Read every value below as a machine-learned estimate of what the stated method would give, not as a calculation or measurement. Some random noise has been added.

ML-estimated r2SCAN+rVV10 predicts the work of separation after relaxation for Ga(010) in contact with ZrO2(110) (polar orthorhombic hafnia structure) across an interface containing S at 0.58 monolayer coverage (remark: this method failed a lab check: a work of adhesion's change between two substrates) to be 1.15 J/m2.
Within ML-estimated r2SCAN, the relaxed interfacial work of separation for an overlayer of Ni(001) on VC(001) (rock salt structure) with C impurities at 1.3e15 cm⁻² at the buried interface (remark: not checked against measurements) comes to 1.8 J/m².
Evaluating the work of separation (relaxed, with the impurity staying on whichever surface gives the lower energy) for Si-ended 312 MAX-type Ti3SiC2(0001) coated with Sn(100), with F at 6.2 atoms per nm² at the boundary (remark: this method has passed no lab check, and failed one on pairs that react) with ML-estimated r2SCAN+rVV10 gives about 0.8 J/m2.
The ML-estimated r2SCAN+rVV10 data give the work of separation (relaxed separated slabs minus the joined interface, per unit area, with the impurity on its preferred side) for an interface holding 8.7 C atoms per square nanometre between Pb(111) and rock salt-type MgO(110) (remark: this method failed a lab check: a work of adhesion's change between two substrates) as 0.9 J/m2.
If you need the separation energy per unit area (after relaxation, impurity kept on the side that minimizes the energy) for a film of Ni(111) on TaN-ended ε-TaN-type TaN(11-21) with an amount of F equivalent to 0.20 ML at the interface (remark: this method has passed no lab check, and failed one on pairs that react), ML-estimated r2SCAN+rVV10 gives 1.5 J/m2.
For an overlayer of Pt(111) on TiO2(110) (rutile structure) with 0.42 ML of Al at the buried interface (remark: this method failed a lab check: a work of adhesion's change between two substrates), ML-estimated r2SCAN+rVV10 gives the relaxed work of separation (impurity left on the energetically preferred surface) as 2.6 J/m2.
Based on ML-estimated r2SCAN, the relaxed work of separation (impurity left on the energetically preferred surface) for NiAl(110) bonded to α-MoB-type WB(112) with 12.1 atoms of Si per square nanometre in between (remark: not checked against measurements) is estimated at 1.91 J/m2.
For a system consisting of the TiN(001)/ZrO2(210) (polar orthorhombic hafnia structure) junction incorporating C at a dose of 7.8e14 cm^-2 (remark: this method failed a lab check: a work of adhesion's change between two substrates), the ML-estimated r2SCAN+rVV10 relaxed work of separation is 0.88 J/m².
As for Au(111) on O-ended delafossite-type PdCoO2(0001) with Si impurities at 6.3e14 cm⁻² between them (remark: this method has passed no lab check, and failed one on pairs that react), the film-substrate work of separation (including relaxation, with the impurity remaining on the surface where it is more stable) with ML-estimated r2SCAN+rVV10 comes out at 2.4 J/m².
The predicted work of separation (relaxed, with the impurity staying on whichever surface gives the lower energy) for the Bi(0001)-on-zircon-type ZrSiO4(101) interface carrying S impurities at 8.8e14 cm⁻² (remark: not checked against measurements), using ML-estimated r2SCAN, is 0.4 J/m².
The table lists the ML-estimated r2SCAN relaxed work of adhesion for Au(111) deposited over 7.4e14 B atoms per square centimetre on CoSi(110) (FeSi structure) (remark: not checked against measurements) as 1.44 J/m².
The ML-estimated r2SCAN+rVV10 result for the relaxed work of separation (impurity left on the energetically preferred surface) of the Pt(111)/Ga-ended 211 MAX-type Ti2GaC(0001) interface with O at 12.3 atoms per nm² (remark: this method has passed no lab check, and failed one on pairs that react) is 1.0 J/m².
Going by ML-estimated r2SCAN, the work of adhesion (energy per area to part the interface into relaxed surfaces, leaving the impurity where the energy is lower) for Ir(111) on In2O3(0001) (corundum structure) with 5.1 N atoms per square nanometre trapped beneath the film (remark: not checked against measurements) should be about 0.5 J/m2.
For the Re(0001)/tugarinovite-type MoO2(-101) interface with B at an areal density of 3.7 nm^-2 (remark: this method has passed no lab check, and failed one on pairs that react), we find the ML-estimated r2SCAN+rVV10 separation energy per unit area (after relaxation, impurity kept on the side that minimizes the energy) to be 2.4 J/m2.
When In(101) deposited over Ti at an areal density of 13.0 nm^-2 on V-ended aluminium diboride-type VB2(0001) (remark: this method has passed no lab check, and failed one on pairs that react) is treated with ML-estimated r2SCAN+rVV10, the relaxed work of separation (cost per unit area of detaching the film, with the impurity on the more favourable face) is 2.4 J/m2.
Note that the ML-estimated r2SCAN relaxed work of separation (cost per unit area of detaching the film, with the impurity on the more favourable face) for Sb(0001) bonded to ε-TaN-type TaN(10-11) with Si impurities at 2.7e14 cm⁻² in between (remark: not checked against measurements) is 0.5 J/m2.
As for an overlayer of AgMg(110) on baddeleyite-type ZrO2(111) with Al at a dose of 3.4e14 cm^-2 at the buried interface (remark: this method failed a lab check: a work of adhesion's change between two substrates), the interfacial work of separation with ML-estimated r2SCAN+rVV10 comes out at 1.2 J/m².
In ML-estimated r2SCAN+rVV10, the relaxed work of separation associated with VC(001) (rock salt structure) covered first with S at a dose of 5.2e14 cm^-2 and then with Ag(001) (remark: this method has passed no lab check, and failed one on pairs that react) is 0.9 J/m².
